Output of a DFT surrogate for possibly hypothetical materials.

| Compound | Symmetry | Functional | Result |
|---|---|---|---|
| Bi4Se3(0001) (R-3m) with a Ta(110) (Im-3m) overlayer | - | ML-r2SCAN+rVV10 | contact potential difference Φ(film) − Φ(substrate) 0.24 eV |
| Cu2Mg(PO4)2 | P21/c | ML-r2SCAN+U shifted to the HSE06 gap | long-wavelength refractive index 1.73 |